Rough figures, taken from calculations and perturbed at random

diamond-cubic carbon in No. 227, cobalt interstitial migration, q = 0, unpaired electrons: 1 | approximate r2SCAN | migration barrier in all three dimensions 0.47 eV
rock-salt titanium carbide in No. 225, ruthenium–vacancy pair moving on the titanium sublattice | approximate r2SCAN (remark: The search reached its limit of time before it had tried every likely hop, so a lower path is likelier than usual; The C atoms round a vacancy of Ti can bond to each other in many ways, of which a search meets only some) | migration barrier in all three dimensions 5.47 eV
bixbyite indium oxide in No. 206, molybdenum interstitial migration, q = +3, unpaired electrons: 3 | approximate HSE06 (remark: At the lowest form or the saddle a carrier is only weakly bound, and spreads over much of the supercell) | migration barrier in all three dimensions 1.65 eV
anatase titanium dioxide in No. 141, germanium interstitial migration, q = +4 | approximate r2SCAN | migration barrier in all three dimensions 1.14 eV
ordered zinc-blende In0.5Ga0.5As in No. 115, palladium interstitial migration, q = 0 | approximate HSE06 | energy barrier for migration within the (0 0 1) plane 0.06 eV
BAs in F-43m, Sc migration by the vacancy mechanism, zinc-blende, on B's site, paired with a vacancy of B, charge -3 | approximate r2SCAN | migration barrier in all three dimensions 3.37 eV
hexagonal lanthanum oxide in No. 164, nitrogen–vacancy pair moving on the oxygen sublattice, q = +1 | approximate HSE06 | energy barrier for migration within the (0 0 1) plane 0.5 eV
wurtzite zinc oxide in No. 186, lithium interstitial migration, q = +1 | approximate r2SCAN | migration barrier along [0 0 1] 0.64 eV